Properties predicted by machine learning for real and hypothetical materials (not simulated directly):

- glassy (HfO$_2$)$_{0.54}$(ZrO$_2$)$_{0.36}$(SiO$_2$)$_{0.1}$: ML-r2SCAN+rVV10 (remark: a learned potential made the glass) dens. 7.35 g cm⁻³
- GdH2 (space group Fm-3m), neutral Gd vacancy, Gd-rich: ML-r2SCAN E$_{form}$ 3.35 eV
- K$_8$SBr$_3$Cl$_3$ (space group R$\bar{3}$m, rhombohedral): ML-r2SCAN+rVV10 electron effective mass m* 0.47 mₑ
- Sr$_2$SbH (space group P4/nmm, tetragonal): ML-r2SCAN+rVV10 effective mass (holes) 0.51 mₑ